{"compound": "Sn–Zr–Hf–O glass (17.7 at.% Sn, 13.7 at.% Zr, 2 at.% Hf and 66.7 at.% O)", "method": "ML-r²SCAN+rVV10", "remark": "a learned potential made the glass", "formation energy E_f [eV per atom]": -2.6}
{"compound": "R-3m BaGeF6(11-20) on R3m MoS2(0001)", "method": "ML-r²SCAN+rVV10 with HSE06 band edges", "valence band step from MoS2 to BaGeF6 [eV]": -4.9}
{"compound": "Fm-3m Ar(111) on Fm-3m NaI(110)", "method": "ML-r²SCAN+rVV10 with HSE06 band edges", "valence band step from NaI to Ar [eV]": -4.9}
{"compound": "K0.5Ag0.5Ta0.75Nb0.25O3/BiLuO3 interface, (001) orientation, at the in-plane lattice constant of KTaO3", "method": "an ML model of a dielectric-dependent hybrid+SOC", "remark": "this method failed a lab check", "conduction band step from K0.5Ag0.5Ta0.75Nb0.25O3 to BiLuO3 [eV]": 1.2}
{"compound": "monoclinic Co2Al9(001) on cubic FeSi(100)", "method": "ML-r²SCAN+rVV10 with HSE06 band edges", "remark": "this method failed a lab check", "Ec − EF at the interface [eV]": 0.8}
{"compound": "CdCu3S5Sb", "space_group": "C2221", "system": "neutral V_Sb, Sb-rich", "method": "ML-r²SCAN+rVV10", "E_f [eV]": 2.4}
{"compound": "F2NbO2Tl", "space_group": "Pc", "method": "ML-r2SCAN meta-GGA", "electronic contribution to the dielectric constant from r2SCAN": 4.1}
{"compound": "ZrMo2/ZnTe(001)", "method": "ML-r²SCAN with HSE06 band edges", "remark": "this method failed a lab check", "Ec − EF at the interface [eV]": 1.2}
{"compound": "Si–Al–Ca–O–N glass (26.1 at.% Si, 8.7 at.% Al, 3 at.% Ca, 50.4 at.% O and 11.8 at.% N)", "method": "ML-r2SCAN meta-GGA", "remark": "a learned potential made the glass", "static relative permittivity": 6.3}
{"compound": "amorphous S18Se82", "method": "ML-r²SCAN+rVV10", "remark": "a learned potential made the glass", "dens. [g/cm³]": 3.8}
{"compound": "BiOBr monolayer/Au(110)", "method": "ML-r²SCAN+rVV10", "unrelaxed work of separation W_sep [J m-2]": 0.5}
{"compound": "Al–Si–Ti–O glass (32.6 at.% Al, 4.3 at.% Si, 1.9 at.% Ti and 61.2 at.% O)", "method": "ML-r2SCAN meta-GGA", "remark": "a learned potential made the glass", "energy of formation [eV per atom]": -3.1}
{"compound": "Fm-3m KCl(100) on I41/amd GdVO4(110)", "method": "ML-r²SCAN+rVV10 with HSE06 band edges", "remark": "4f levels left out", "valence band step from GdVO4 to KCl [eV]": 0.5}
{"compound": "Zr–Bi–Ti–Hf–O glass (28.3 at.% Zr, 2.4 at.% Bi, 1.7 at.% Ti, 1.3 at.% Hf and 66.3 at.% O)", "method": "ML-r²SCAN+rVV10", "remark": "a learned potential made the glass", "formation energy E_f [eV per atom]": -3.5}
{"compound": "Hf–Ge–Si–O glass (14.7 at.% Hf, 13.3 at.% Ge, 5.3 at.% Si and 66.7 at.% O)", "method": "ML-r²SCAN+rVV10", "remark": "a learned potential made the glass", "dens. [g/cm³]": 5.9}
{"compound": "monolayer GaS on PtTe", "method": "ML-r²SCAN+rVV10 with HSE06 band edges", "remark": "this method failed a lab check", "Ec − EF at the interface [eV]": 1.2}
{"compound": "La–Mg–Hf–O glass (30.1 at.% La, 6.9 at.% Mg, 3.7 at.% Hf and 59.3 at.% O)", "method": "ML-r²SCAN+rVV10", "remark": "a learned potential made the glass", "formation energy E_f [eV per atom]": -3.6}
{"compound": "fcc Al(110) on cubic CaS(100)", "method": "ML-r²SCAN+rVV10 with HSE06 band edges", "remark": "this method failed a lab check", "Ec − EF at the interface [eV]": 0.8}
{"compound": "uranium trioxide(10-1) slab", "space_group": "C2/c", "method": "ML-r2SCAN meta-GGA", "surface formation energy [J m-2]": 0.5}
{"compound": "Si–Y–B–O–N glass (18.1 at.% Si, 11 at.% Y, 10.2 at.% B, 45.4 at.% O and 15.1 at.% N)", "method": "ML-r²SCAN+rVV10", "remark": "a learned potential made the glass", "E-modulus [GPa]": 96}
{"compound": "As2Ni2Sc(101) slab", "space_group": "P4/nmm", "method": "ML-r2SCAN meta-GGA", "vacuum work function [eV]": 3.9}
{"compound": "Nb3Ge/AlGaN2(000-1)", "method": "ML-r2SCAN meta-GGA", "interfacial energy [J m-2]": 0.6}
{"compound": "O-terminated PtCoO2(01−11)/Ti(0001) interface", "method": "ML-r²SCAN+rVV10", "remark": "this method failed a lab check", "reversible work per unit area to separate the interface into two free surfaces [J m-2]": 5.3}
{"compound": "As2CaSe4", "space_group": "P21/c", "method": "ML-r²SCAN and HSE06", "electronic dielectric constant": 8}